In place of calculations or measurements, all entries below give a machine-learned model's estimate of what the named method would yield. Some random noise has been added.

Based on estimated HSE, the total complex binding energy (summed formation energies of the neutral constituents minus that of the neutral cluster) for the vacancy-centred Be2P2V cluster in α-Ge is estimated at 4.2 eV.
Checked the estimated HSE binding energy (positive if they attract) (between neutral defects) for an Al–Na defect pair (Al_{Si}–Na_{Si}) in zinc blende SiGe (F-43m, an ordered alloy) and got 0.47 eV.
The full dissociation energy (cost of separating the cluster into a vacancy and individual dopants, all neutral) that estimated HSE assigns to a dopant-vacancy complex of composition C2Be2V in Ge is 1.9 eV.
Result for the (Al(Si) + Br(Ge)) complex in zinc blende SiGe (an ordered alloy), estimated HSE level, complex binding energy (positive if bound) for neutral pair from neutral constituents: about 2.19 eV.
What does estimated HSE give for the trapping energy (energy released when the neutral cluster binds one more neutral interstitial) of a single Ti interstitial added to a vacancy decorated with four In on adjacent substitutional sites in diamond cubic Si (Fd-3m)? 1.2 eV.
